Approximate values: calculated results with some random noise added.

Property: binding energy (positive if they attract) (between neutral defects); system: a complex of Be on the B site and Be on the B site in h-boron nitride (#194); approximate HSE06 value: 0.55 eV.
Estimated valence offset (film less substrate) for Cmcm InPO4(011) on Pna21 ZnSiN2(010) (approximate r2SCAN+rVV10 with HSE06 band edges): about -1.27 eV.
For the segregation energy (from the interior of GaAs) for the hydrogen interstitial at the interface between Al₀.₂₅Ga₀.₇₅As and the GaAs(001) substrate (areal density 1.56 × 10¹⁴ cm⁻²), the approximate r2SCAN value is about -0.08 eV.
Next is the C-decorated Ru (101̄1) grain boundary (interstitial site 3 + tight substitutional site), where approximate r2SCAN puts the segregation energy per defect at about -0.92 eV.
Estimated segregation energy at the deepest site for vanadium-doped Mo at 500 K (approximate r2SCAN): -0.05 eV.
System: B diffusing interstitially in W (tungsten) (#229, bcc); functional: approximate r2SCAN; migration barrier (in all three dimensions): 1.52 eV.
For Al in place of Ga or In at the interface of In0.5Ga0.5P on GaAs(001) (1.56×10¹⁴ per cm²), we find the approximate r2SCAN segregation energy (from the interior of In0.5Ga0.5P) to be about 0.1 eV.
For the unrelaxed work of separation of Al₃Mg deposited on a-Al₂O₃ (remark: a learned potential made the glass), approximate r2SCAN yields about 1.7 J/m².
Checked the approximate r2SCAN binding energy (positive if they attract) (Se_P(+1) + v_In(-1) → Se_P–v_In(0)) for a complex of a vacancy on the In sublattice and Se on the P site in ZB indium phosphide (remark: Se_P–v_In can rearrange into a lower defect; v_In can rearrange into a lower defect) and got 0.94 eV.
For the transition level above valence band (+2/+1) for a complex of Y on the Ge site and Hf on the Ge site in quartz-type germanium dioxide (remark: the host may rearrange around Hf_Ge–Y_Ge(+1); a lower state of Hf_Ge–Y_Ge(+1) may be missing; the host may rearrange around Hf_Ge–Y_Ge(+2)), the approximate PBE0 value is 0.9 eV.
Approximate r2SCAN+rVV10 with HSE06 band edges | the LuPd(100)/TiO₂(112) [I4₁/amd] interface (remark: this method failed a lab check: a barrier's change between two metals on one substrate) | hole barrier | 3.4 eV
What does approximate r2SCAN give for the solute-vacancy binding energy (positive if they attract) of the In–vacancy pair moving on the Ag sublattice in Ag (silver) (#225, fcc)? about 0.1 eV.
Applied to the interface of In₀.₆₂₅Al₀.₃₇₅As₀.₇₅P₀.₂₅ with InP on InP(001), approximate HSE06+SOC gives the electron barrier from the first layer into the second as about -0.45 eV.
The approximate HSE06 number for the partition energy (inside Ge less inside Si) of Li_i at the Ge/Si(110) heterointerface (areal density 1.59 × 10¹⁴ cm⁻²) is -0.1 eV.
